ML estimates for materials that may not exist (not calculations):

Q: What does ML-r²SCAN give for cubic Mn₂₄Co₅ (I4̄3m, #217)?
A: The formation energy is 0.05 eV per atom.

Q: What does ML-r2SCAN+rVV10 give for hexagonal Sc₂GaTeAs₄Pb₄ (P6₃/mmc, #194)?
A: The bulk modulus is 55 GPa.

Task: estimate the ML-HSE06 + SOC result for the AlₓGa₁₋ₓAs (x = 0.8125)/GaAs₁₋ₓPₓ (x = 0.4375) heterojunction, strained to GaAs (001) (remark: this method failed a lab check).
Answer: hole barrier from the first layer into the second -0.35 eV

Q: What does ML-HSE06 + SOC give for the InₓAl₁₋ₓP (x = 0.3125)/AlAs heterojunction, strained to InP (001) (remark: this method failed a lab check)?
A: The electron barrier from the first layer into the second is 0.13 eV.

Task: estimate the ML-r2SCAN+U result for monoclinic Pb₂Sb₂Si₂O₉(001) (C2/m, #12) (from the bulk band edges).
Answer: ionization energy 5.35 eV

Task: estimate the ML-PBEsol result for orthorhombic YCo₂RuB₂ (Cmmm, #65).
Answer: shear modulus 126 GPa

Task: estimate the ML-r²SCAN result for amorphous SiO₂-TiO₂-Ta₂O₅ (molar ratio 59:31.7:9.3) (remark: a learned potential made the glass).
Answer: predicted gap with tail states 3.41 eV

Task: estimate the ML-RPBE result for the (001) surface of AgHoIrO4 (Amm2).
Answer: adsorption energy of OOH by RPBE 3.75 eV

Task: estimate the ML-r²SCAN result for hexagonal Ba₂AgSbTe (P6₃/mmc, #194) (temperature: 300).
Answer: mean lattice thermal conductivity with one isotope of each element at 300 K by the Boltzmann equation in r2SCAN 1.71 W/(m K)

Q: What does ML-r2SCAN+rVV10 with HSE06 band edges give for AuSn₄ (110) on top of Sc₂O₃ (100) (remark: this method failed a lab check)?
A: The electron barrier is 1.76 eV.

Task: estimate the ML-r²SCAN result for BaAu (Pm-3m).
Answer: phonon-limited resistivity at 300 K 31.4 μΩ cm

Q: What does ML-r2SCAN with HSE06 band edges give for Co on Sc's site in Cu2ScGaO4 (P-3m1) (remark: further charges may be stable)?
A: The transition level above valence band (0/-1) is 1.48 eV.

Q: What does ML-r2SCAN+rVV10 give for trigonal BaSb₄Te₇ (P3̄m1, #164) (at 300 kelvin)?
A: The isotopically pure lattice thermal conductivity is 1.01 W/(m K).

Task: estimate the ML-r²SCAN result for tin dissolved at low concentration in hexagonal cerium (P6/mmm, #191).
Answer: heat of solution from its element -1.54 eV

Q: What does ML-r2SCAN with HSE06 band edges give for Vac_C in trigonal MoSi₃₅C₃₆ (P3m1, #156) (remark: further charges may be stable)?
A: The transition level above valence band (+1/0) is 1.23 eV.

Q: What does ML-r2SCAN+U, with HSE06's ε∞ give for Na2MnGe3O8 (P31c)?
A: The static dielectric constant is 7.5.

Task: estimate the ML model of the study of adsorption in HSE06+D4 (starting from r2SCAN's structures) result for orthorhombic CaNiSn₂(021) (Cmcm, #63).
Answer: adsorption energy of OH by HSE06+D4 -1.27 eV

Task: estimate the ML-r²SCAN result for triclinic Al₈Sn₇AsO₂₄(111) (P1, #1).
Answer: surface energy 1.00 J/m²

Q: What does ML-r2SCAN+rVV10 give for EuTeSe3 (P-421m)?
A: The predicted band gap is 0.00 eV.

Task: estimate the ML-r²SCAN result for monoclinic Tm₄ZrN₅(101̄) (C2/m, #12).
Answer: surface energy 1.37 J/m²

Q: What does ML-r²SCAN give for crystalline MoZrN2 on amorphous ZrO2 (remark: a learned potential made the glass)?
A: The unrelaxed work of separation is 2.76 J/m².

Task: estimate the ML-r2SCAN+rVV10 result for a Ce (111) coating on AlF₃ (101̄0) (remark: this method failed a lab check).
Answer: work of separation 1.01 J/m²

Q: What does ML-r²SCAN give for orthorhombic Sr₂Mg₁₃Zn₅Sn₃(110) (Cmce, #64)?
A: The work function is 3.56 eV.

Task: estimate the ML-r2SCAN and r2SCAN+rVV10 result for In5As3S3 (Pmm2).
Answer: electronic permittivity 8.1

Task: estimate the ML-r2SCAN+rVV10 result for monoclinic TlHBr₂ (C2/c, #15).
Answer: electron effective mass 0.51 electron masses

Q: What does ML-r2SCAN+rVV10 give for triclinic CrIrSb₄C₆O₆F₂₆ (P1, #1)?
A: The hole mass is 26.4 m_e.

Q: What does ML-r2SCAN+rVV10 give for a cubic GeTe (100)/MoB₂ (101̄1) junction (remark: this method failed a lab check)?
A: The work of separation is 2.23 J/m².

Task: estimate the ML-r2SCAN+rVV10 result for cubic MgW₆Se₁₀S₃ (Pn3̄m, #224).
Answer: electron effective mass 0.68 electron masses

Task: estimate the ML-r²SCAN result for tetragonal V₂HfAl₅ (I4mm, #107).
Answer: shear modulus 87 GPa

Q: What does ML-DD-RSH-CAM give for Mg_Zn in monoclinic Sr₉Mg₂Zn₄O₁₄ (C2/m, #12) (remark: further charges may be stable)?
A: The transition level above valence band (0/-1) is 3.26 eV.

Q: What does ML-r²SCAN give for tetragonal BaCu₆Ge₂(001) (P4/mmm, #123)?
A: The work function is 1.51 eV.

Q: What does ML-r2SCAN+rVV10 give for a Re (0001) coating on KBr (001) (remark: this method failed a lab check)?
A: The work of separation is 0.47 J/m².